Machine-learning estimates, not calculations

Compound & Theory & Remark & Interfacial work of separation [J m⁻²] \\
\hline
SrMg$_2$N$_2$ (0001) [P$\bar{3}$m1]/InS (101) [Pnnm] & ML-estimated r2SCAN+rVV10 & - & 1.17 \\
Nb$_3$B$_2$ (100) [P4/mbm]/Zr (10$\bar{1}$0) [P6$_3$/mmc] & ML-estimated r2SCAN+rVV10 & - & 4.56 \\
F-43m ScPdSb(110) on P63/mmc BN(0001) & ML-estimated r2SCAN+rVV10 & - & 0.38 \\
P42/mnm V8N(100) on F-43m InAs(110) & ML-estimated r2SCAN+rVV10 & this method failed a lab check: work of separation & 2.97 \\
Mo$_3$B$_2$ (201) [P4/mbm]/Lu$_2$O$_3$ (110) [Ia$\bar{3}$] & ML-estimated r2SCAN+rVV10 & this method failed a lab check: work of separation & 1.5 \\
Pr$_2$O$_2$S (01$\bar{1}$1) [P$\bar{3}$m1]/Sr$_2$NI (10$\bar{1}$1) [R$\bar{3}$m] & ML-estimated r2SCAN+rVV10 & - & 0.61 \\
ZrB$_2$ (10$\bar{1}$1) [P6/mmm]/ZrRu (110) [Pm$\bar{3}$m] & ML-estimated r2SCAN+rVV10 & - & 4.55 \\
P42/mnm MoO2(001) on P63mc CdBr2(0001) [4H polytype] & ML-estimated r2SCAN+rVV10 & this method failed a lab check: work of separation & 0.44 \\
NaHF$_2$ (01$\bar{1}$2) [R$\bar{3}$m]/LaNbO$_4$ (010) [C2/c] & ML-estimated r2SCAN+rVV10 & - & 0.63 \\
MgGeAs$_2$ (001) [I$\bar{4}$2d]/SrF$_2$ (110) [Fm$\bar{3}$m] & ML-estimated r2SCAN+rVV10 & - & 0.48 \\
Pnma CaZrO3(001) on R-3m Ba3Nb2O8(01-12) & ML-estimated r2SCAN+rVV10 & - & 1.31 \\
VN (100) [Fm$\bar{3}$m]/CuTe (001) [Pmmn] & ML-estimated r2SCAN+rVV10 & - & 0.62 \\
HfGeTe$_4$ (010) [Cmc2$_1$]/La$_2$TiO$_5$ (100) [Pnma] & ML-estimated r2SCAN+rVV10 & - & 0.52 \\
Ta$_2$N (11$\bar{2}$$\bar{1}$) [P$\bar{3}$1m]/CuGaTe$_2$ (110) [I$\bar{4}$2d] & ML-estimated r2SCAN+rVV10 & this method failed a lab check: work of separation & 1.99 \\
Ta$_2$Ni (110) [I4/mcm]/LiOH (001) [P4/nmm] & ML-estimated r2SCAN+rVV10 & this method failed a lab check: work of separation & 1.16 \\
Ti$_2$C (110) [Fd$\bar{3}$m]/Sc$_4$C$_3$ (110) [I$\bar{4}$3d] & ML-estimated r2SCAN+rVV10 & this method failed a lab check: work of separation & 3.25 \\
SrSn (010) [Cmcm]/ScAlO$_3$ (110) [Pnma] & ML-estimated r2SCAN+rVV10 & this method failed a lab check: work of separation & 1.41 \\
Imma BaPbO3(100) on F-43m CdSe(110) & ML-estimated r2SCAN+rVV10 & - & 1.14 \\
Ta$_2$GaC (0001) [P6$_3$/mmc]/W$_5$Si$_3$ (101) [I4/mcm] & ML-estimated r2SCAN+rVV10 & - & 5.03 \\
Pn-3m SiC2N4(110) on I41/amd ZrSiO4(100) & ML-estimated r2SCAN+rVV10 & - & 0.49 \\
LaCd (110) [Pm$\bar{3}$m]/ZnAl$_2$S$_4$ (110) [Fd$\bar{3}$m] & ML-estimated r2SCAN+rVV10 & this method failed a lab check: work of separation & 1.33 \\
NiAl (110) [Pm$\bar{3}$m]/RbErO$_2$ (0001) [R$\bar{3}$m] & ML-estimated r2SCAN+rVV10 & this method failed a lab check: work of separation & 0.35 \\
Zr (0001) bonded to BeO (10$\bar{1}$0) (wurtzite type) & ML-estimated r2SCAN+rVV10 & this method failed a lab check: a work of adhesion's change between two substrates & 1.24 \\
CaMg$_2$Sb$_2$ (0001) [P$\bar{3}$m1]/Li$_2$Te (111) [Fm$\bar{3}$m] & ML-estimated r2SCAN+rVV10 & - & 0.96 \\
P63/mmc PtSn(10-11) on P63/mmc TaS2(0001) & ML-estimated r2SCAN+rVV10 & - & 1.32 \\
Sr (111) bonded to VN (001) (rock salt type) & ML-estimated r2SCAN+rVV10 & this method has passed no lab check, and failed one on pairs that react & 1.32 \\
MgPSe$_3$ (0001) [R$\bar{3}$]/Hf$_2$N$_2$S (0001) [P$\bar{3}$m1] & ML-estimated r2SCAN+rVV10 & - & 0.46 \\
Sc$_3$InN (100) [Pm$\bar{3}$m]/Os (0001) [P6$_3$/mmc] & ML-estimated r2SCAN+rVV10 & - & 3.75 \\
Cmcm Pd3S(001) on Fm-3m TaN(100) & ML-estimated r2SCAN+rVV10 & - & 2.3 \\
I4/mmm TiH2(101) on I4/mmm TiAl3(112) & ML-estimated r2SCAN+rVV10 & - & 2.35 \\
Li (110) [Im$\bar{3}$m]/La$_2$O$_2$Te (101) [I4/mmm] & ML-estimated r2SCAN+rVV10 & this method failed a lab check: work of separation & 0.79 \\
Au (111) [Fm$\bar{3}$m]/LaCuOS (101) [P4/nmm] & ML-estimated r2SCAN+rVV10 & this method failed a lab check: work of separation & 0.97 \\